Machine-learning estimates for real and hypothetical materials (not calculations)

ML-r2SCAN predicts that a (10-1) slab of HfSe7O16 (space group Pm) has an ionization energy of 7.02 eV.
ML-r2SCAN gives the (001) surface of Na2Ge3O7 (space group Pnma) an ionization energy of 6.20 eV.
ML-r2SCAN+rVV10 predicts that the (021) surface of LiAgThTe3 (space group Cmcm) has an ionization energy of 5.05 eV.
ML-r2SCAN predicts that a (130) slab of CuYBaSe3 (space group Cmcm) has an ionization energy of 4.12 eV.
ML-r2SCAN predicts that a (110) slab of AgKO (space group I4/mmm) has an ionization energy of 3.58 eV.
ML-r2SCAN+U+rVV10 gives a (0001) slab of Ni3Mg8O12 (space group P3112) an ionization energy of 5.39 eV.
ML-PBEsol gives the (11-20) surface of Zn3Ge5Mo4O6N10 (space group R3m) an ionization energy of 5.02 eV.
ML-r2SCAN+rVV10 gives the (010) surface of KHSe (space group Pbca) an ionization energy of 4.67 eV.
ML-r2SCAN gives a (10-11) slab of barium metaniobate (BaNb2O6) (space group P-31m) an ionization energy of 7.23 eV.
ML-r2SCAN+rVV10 predicts that a (111) slab of HgBaKAs (space group F-43m) has an ionization energy of 2.66 eV.
ML-r2SCAN+rVV10 gives a (102) slab of ordered BeS0.25Te0.75 (space group I-42m) an ionization energy of 5.75 eV.
ML-r2SCAN gives a (100) slab of bismuth chromite (BiCrO3) (space group Pnma) an ionization energy of 4.94 eV.